1. LiGdCO4 (Fd-3m): ML-HSE06 high-frequency dielectric constant ε∞ 3.06
2. LiP₂ (P2₁/c): ML-r²SCAN high-frequency dielectric constant ε∞ 7.24
3. LuInGaMo4S10 (P21/c): ML-HSE06 high-frequency dielectric constant ε∞ 8.7
4. InTe₃YZn (P2₁/m): ML-r²SCAN high-frequency dielectric constant ε∞ 9.7
5. O₁₃SrZr₆ (Pnna): ML-r2SCANh high-frequency dielectric constant ε∞ 4.24
6. Mo3Te2Se4 (P-6m2): ML-r2SCAN and r2SCAN+rVV10 high-frequency dielectric constant ε∞ 13.7
7. Cs2Te2 (Pbam): ML-r²SCAN clamped-ion permittivity ε∞ computed with the r2SCAN functional 5.06
8. O₈RuSr₄Tc (Cmmm): ML-r2SCAN+U and HSE06 high-frequency dielectric constant ε∞ 4.78
9. InScTe₃ (P3m1): ML-HSE06 high-frequency dielectric constant ε∞ 9.0
10. K₂O₂₂SrTi₁₀ (Cm): ML-r2SCANh high-frequency dielectric constant ε∞ 4.53
11. Br₄FeLi (Pnma): ML-HSE06 high-frequency dielectric constant ε∞ 3.49
12. CoLi₂Se₄Sn (Pc): ML-HSE06 high-frequency dielectric constant ε∞ 5.49